Predictions of a model fitted to DFT for real and hypothetical materials (not first-principles results)

We ran ML-r2SCAN+rVV10 on La in dilute solid solution in Te (tellurium) (space group R$\bar{3}$m) and found that its enthalpy of solution from the pure element is -3.28 eV.

We ran ML-RPBE on a (105) slab of Al6 Cu1 Ga2 (space group Immm) and found that its C adsorption energy (RPBE) is 2.76 eV.

We ran ML-r2SCAN on a-SiO$_{2}$/(V,Ca)O$_{x}$/a-HfO$_{2}$ (interlayer with V:Ca = 50:50 and 3.6×10¹⁴ cations cm⁻²) (remark: a learned potential made the glass; this method failed a lab check; the HfO2 is largely crystalline) and found that its V$_{t}$ shift is -0.470 V.

We ran ML-r2SCAN on the crystalline TaWN$_{2}$–a-ZrO$_{2}$ interface (remark: a learned potential made the glass; this method failed a lab check) and found that its effective work function is 4.40 eV.

We ran ML-r2SCAN on fluorine in silver at 400 K and found that its grain boundary segregation free energy is -0.66 eV.

When Co6 Lu5 Ni5 (space group R$\bar{3}$m) is calculated with ML-r2SCAN, the intraband plasma frequency is 2.60 eV.

We ran ML-r2SCAN on Ge6 Ru7 Zn4 (space group Im$\bar{3}$m) (remark: without LO-TO splitting) and found that its highest optical phonon frequency at Γ is 273 cm^-1.

We ran ML-r2SCAN+rVV10 on a-SiYO$_{x}$N$_{y}$ (Si:Y = 72:28, O:N = 42:58) (remark: a learned potential made the glass) and found that its formation energy relative to the pure elements is -2.08 eV per atom.

We ran ML-HSE06 with spin–orbit coupling on ZnS0.125Te0.875/MgSe0.75Te0.25 on ZnTe(001) (remark: this method failed a lab check) and found that its conduction band offset E$_{c}$(MgSe$_{0.75}$Te$_{0.25}$) − E$_{c}$(ZnS$_{0.125}$Te$_{0.875}$) is -0.01 eV.

When amorphous Ti1O1.71N0.19 on Ge is calculated with ML-r2SCAN with hybrid band edges (remark: a learned potential made the glass; this method failed a lab check), the CBO (Ti$_{1}$O$_{1.71}$N$_{0.19}$ minus Ge) is 0.91 eV.

When Ir3 Li2 Rh1 Se4 (space group Cmcm) is calculated with ML-r2SCAN, the B$_{0}$ is 106 GPa.

We ran ML-r2SCAN on an amorphous SiO$_{2}$/HfO$_{2}$ gate stack with 50% La–50% Ti oxide dipole layer (remark: a learned potential made the glass; this method failed a lab check; the HfO2 is largely crystalline) and found that its V$_{t}$ shift is -0.355 V.

We ran an ML model of a dielectric-dependent hybrid with spin–orbit coupling on LaGaO3/Sr0.5Ca0.5Zr0.75Ti0.25O3 on PbHfO3(001) (remark: this method failed a lab check) and found that its valence band offset E$_{v}$(LaGaO$_{3}$) − E$_{v}$(Sr$_{0.5}$Ca$_{0.5}$Zr$_{0.75}$Ti$_{0.25}$O$_{3}$) is 0.31 eV.

When a-SiSrMgO$_{x}$N$_{y}$ (Si:Sr:Mg = 70:23:7, O:N = 85:15) is calculated with an ML model of a learned potential, the specific mass is 3.01 g/cm³.

We ran ML-r2SCAN with HSE06 band edges on Ti3Pt5 on Ge(110) (remark: this method failed a lab check) and found that its n-type Schottky barrier height is 0.56 eV.

When Cr on the Sb site in GaSb (gallium antimonide) (space group F$\bar{4}$3m) is calculated with ML-r2SCAN+rVV10 with HSE06 band edges (remark: further charges may be stable), the (0/−) charge transition level above the VBM is 0.23 eV.

When Bi7 F32 Li8 Mo1 (space group C2/m) is calculated with ML-r2SCAN0, the predicted energy gap is 5.25 eV.

When a (01$\bar{1}$2) slab of Ag1 F6 Re1 (space group R$\bar{3}$) is calculated with ML-r2SCAN, the VBM depth below vacuum is 6.92 eV.

We ran ML-r2SCAN on a neutral P vacancy in K$_{3}$PS$_{4}$ (potassium tetrathiophosphate) (space group I$\bar{4}$2m) (phosphorus-rich environment) and found that its E$_{form}$ is 3.92 eV.

We ran ML-r2SCAN+rVV10 on Rb2KPaSe4 (space group P2/m) and found that its effective mass of electrons is 8.7 m0.

When F5 Ni1 Sc1 (space group C2/c) is calculated with ML-r2SCAN+U, the effective mass of electrons is 11.9 m0.

We ran ML-HSE06 with spin–orbit coupling on Al$_{0.75}$Ga$_{0.25}$As$_{0.25}$Sb$_{0.75}$/In$_{0.1875}$Al$_{0.25}$Ga$_{0.5625}$As, strained to InP (001) (remark: this method failed a lab check) and found that its valence band offset E$_{v}$(Al$_{0.75}$Ga$_{0.25}$As$_{0.25}$Sb$_{0.75}$) − E$_{v}$(In$_{0.1875}$Al$_{0.25}$Ga$_{0.5625}$As) is 0.37 eV.

We ran ML-r2SCAN with HSE06 band edges on Y vacancy in Y3BaO6 (space group P-1) (remark: further charges may be stable) and found that its (0/−) charge transition level above the VBM is 1.21 eV.

When W(110) bonded to diamond-type C(111) is calculated with ML-r2SCAN+rVV10 with HSE06 band edges, the n-type Schottky barrier height is 4.05 eV.